# Approximate values from a learned model for known or invented materials

crystal, space group, system, functional, VBM depth below vacuum [eV]
H₂SiCO, Cmc2₁, "(100) face, from the bulk band edges", ML-HSE06, 6.25
ScCu₂Se₂ClO₈, P1̄, "(001) face, from the bulk band edges", ML-r2SCAN, 5.79
La₂CuMnO₆, R3, "(145̄0) face, from the bulk band edges", ML-r2SCAN, 5.33
KNa₃WO₅, C2/m, "(001) face, from the bulk band edges", ML-r2SCAN, 3.84
Sr₂CoTaO₆, P2₁/c, "(100) face, from the bulk band edges", ML-r2SCAN+U, 6.65
Cs2TlIBr2, I4/mmm, "(001) surface, from the bulk band edges", ML-r2SCAN+rVV10, 5.11
cesium strontium iodide, P6₃/mmc, "(101̄0) face, from the bulk band edges", ML-r2SCAN+U+rVV10, 5.82
Lu₂WO₆, P2/c, "(101̄) face, from the bulk band edges", ML-HSE06, 8.21
CdCuScTe₃, P2₁, "(001) face, from the bulk band edges", ML-r2SCAN+rVV10, 5.06
silicon disulfide, Ibam, "(100) face, from the bulk band edges", ML-HSE06, 6.87
Zn2WO5, C2/m, "(100) surface, from the bulk band edges", ML-r2SCAN, 6.92
Ag₂CdSnTe₄, I4̄2m, "(001) face, from the bulk band edges", ML-HSE06, 5.12
KGdSnSe₄, P2₁, "(001) face, from the bulk band edges", ML-r2SCAN+rVV10, 4.08
CaLaAgSe₃, P2₁/m, "(101̄) face, from the bulk band edges", ML-r2SCAN+rVV10, 4.19
tin selenide, Cmcm, "(023) face, from the bulk band edges", ML-HSE06, 4.70
Sr₂Si₃PtO₁₀, P3̄, "(0001) face, from the bulk band edges", ML-HSE06, 4.88